These calculated values have been blurred a little, so none is exact

Formula	System	Functional	Remark	Result
monoclinic hafnia	Mg-Sr pair (Mg_Hf–Sr_Hf)	approximate HSE06 hybrid DFT	the host may rearrange around Mg_Hf–Sr_Hf(-2); Mg_Hf–Sr_Hf(-4) may not be converged	charge-state transition level (−2/−4) referenced to the VBM 2.49 eV
4H-silicon carbide	C-N pair (C_Si–Nᵢ)	approximate HSE06 hybrid DFT	C_Si–N_i(+1) can rearrange into a lower defect; the host may rearrange around C_Si–N_i(+1); C_Si–N_i(0) can rearrange into a lower defect; C_Si–N_i can rearrange into a lower defect	charge-state transition level (+1/0) referenced to the VBM 1.39 eV